Machine-learning estimates, not calculations

formula; space group; case; method; result
monoclinic HfO2; P21/c; B on Hf's site next to Ca on Hf's site; ML-predicted HSE06; pairing energy (energy cost of separating the pair) for neutral defects 1.54 eV
m-zirconia; -; complex formed by a Zr vacancy and Ga replacing Zr (V_Zr–Ga_Zr); ML-estimated HSE06; pairing energy (energy cost of separating the pair) for neutral defects 1.01 eV
InGaZnO4 (IGZO); #10; complex formed by Si replacing In and Sb replacing Zn (Si_In–Sb_Zn), ordered alloy; ML-HSE06; pairing energy (energy cost of separating the pair) for Sb_Zn¹⁺ + Si_In¹⁺ → (Sb_Zn–Si_In)²⁺ -0.03 eV
GaN (gallium nitride); -; complex formed by a Li interstitial defect and a Ga vacancy (Li_i–V_Ga); ML-estimated HSE06; pairing energy (energy cost of separating the pair) for V_Ga¹⁻ + Li_i¹⁺ → (V_Ga–Li_i)⁰ 1.84 eV
α-alumina; -; complex formed by Li replacing Al and Ca replacing Al (Li_Al–Ca_Al); ML-predicted HSE06; pairing energy (energy cost of separating the pair) for Ca_Al⁰ + Li_Al⁰ → (Ca_Al–Li_Al)⁰ 1.48 eV
4H-silicon carbide; -; complex formed by Sc replacing Si and Mg replacing C (Sc_Si–Mg_C); surrogate HSE06; pairing energy (energy cost of separating the pair) for Mg_C¹⁻ + Sc_Si¹⁻ → (Mg_C–Sc_Si)²⁻ 0.09 eV
HfZrO4 (HZO); #7; complex formed by a H interstitial defect and a Be interstitial defect (H_i–Be_i), ordered alloy; ML-estimated HSE06; pairing energy (energy cost of separating the pair) for Be_i⁰ + H_i¹⁻ → (Be_i–H_i)¹⁻ 0.45 eV
Si (silicon); -; complex formed by a vanadium interstitial defect and a Na interstitial defect; ML-predicted HSE06; pairing energy (energy cost of separating the pair) for neutral defects 0.57 eV
beta-silicon nitride; -; complex formed by an O interstitial defect and Ga replacing Si (O_i–Ga_Si); ML-estimated HSE06; pairing energy (energy cost of separating the pair) for Ga_Si⁰ + O_i⁰ → (Ga_Si–O_i)⁰ 0.49 eV
diamond (carbon); -; complex formed by a lattice vacancy and a substitutional Ge dopant (V_C–Ge_C); surrogate HSE06; pairing energy (energy cost of separating the pair) for E_F at the CBM 8.46 eV